Surrogate-model predictions

[surrogate r2SCAN+rVV10] InSb(110) on Na2S(110): work of separation (WoS) = 0.8 J m⁻²
[surrogate r2SCAN+rVV10] SrZnO2(001) on CoAl2O4(111): work of separation (WoS) = 1.8 J m⁻²
[surrogate r2SCAN+rVV10] P4/mmm MnIr(110) on I4/mmm Hf3Te2(001): work of separation (WoS) = 1.5 J m⁻²
[surrogate r2SCAN+rVV10] PdAs2(100) on cubic ZnS(100) (remark: this method failed a lab check: work of separation): work of separation (WoS) = 0.6 J m⁻²
[surrogate r2SCAN+rVV10] AlWO4(20-1) on CuGaSe2(101): work of separation (WoS) = 0.8 J m⁻²
[surrogate r2SCAN+rVV10] MgGeN2(100) on BaMg2P2(10-11): work of separation (WoS) = 1.1 J m⁻²
[surrogate r2SCAN+rVV10] Pt2Si(101) on InBi(102): work of separation (WoS) = 1.4 J m⁻²
[surrogate r2SCAN+rVV10] P6/mmm TiB2(0001) on Pm-3m VIr3(110): work of separation (WoS) = 6.6 J m⁻²
[surrogate r2SCAN+rVV10] ZrH2(112) on tetragonal MoO2(001): work of separation (WoS) = 3 J m⁻²
[surrogate r2SCAN+rVV10] NdGaO3(100) on GdScO3(100): work of separation (WoS) = 3.2 J m⁻²
[surrogate r2SCAN+rVV10] Pm-3n V3Ge(100) on Fm-3m LaSb(100): work of separation (WoS) = 2.4 J m⁻²
[surrogate r2SCAN+rVV10] NbAu2(11-20) on Hf2S(10-12): work of separation (WoS) = 3.7 J m⁻²
[surrogate r2SCAN+rVV10] Pm-3m MgAu(110) on F-43m CdTe(110) (remark: this method failed a lab check: work of separation): work of separation (WoS) = 0.9 J m⁻²
[surrogate r2SCAN+rVV10] Nb2GaC(0001) on InS(101) (remark: this method failed a lab check: work of separation): work of separation (WoS) = 3.3 J m⁻²
[surrogate r2SCAN+rVV10] WB(112) on TiN(100): work of separation (WoS) = 2.6 J m⁻²
[surrogate r2SCAN+rVV10] Ag(111) on Hf2Ge(112): work of separation (WoS) = 2.5 J m⁻²
[surrogate r2SCAN+rVV10] YMg(100) on CeO2(110) (remark: this method failed a lab check: work of separation): work of separation (WoS) = 3.3 J m⁻²
[surrogate r2SCAN+rVV10] film of Ru(0001) on antifluorite-structured Li2O(110) (remark: this method failed a lab check: a work of adhesion's change between two substrates): interfacial cleavage energy = 1.4 J m⁻²
[surrogate r2SCAN+rVV10] film of Sr(111) on TaN(10−10) (tungsten carbide type) (remark: this method has passed no lab check, and failed one on pairs that react): interfacial cleavage energy = 2 J m⁻²
[surrogate r2SCAN+rVV10] Pa-3 PdSb2(100) on Cmcm InBr(010) (remark: this method failed a lab check: work of separation): work of separation (WoS) = 0.4 J m⁻²
[surrogate r2SCAN+rVV10] Sr2Nb5O9(001) on CoGe2(110): work of separation (WoS) = 1.8 J m⁻²
[surrogate r2SCAN+rVV10] I41/amd BaCu2O2(100) on Cm ScAl3N4(010) [wurtzite (11-20)]: work of separation (WoS) = 2.1 J m⁻²
[surrogate r2SCAN+rVV10] Zr2Si(101) on RuAl(100): work of separation (WoS) = 5.1 J m⁻²
[surrogate r2SCAN+rVV10] P-3m1 PtSe2(0001) on Fddd TiSi2(010): work of separation (WoS) = 0.9 J m⁻²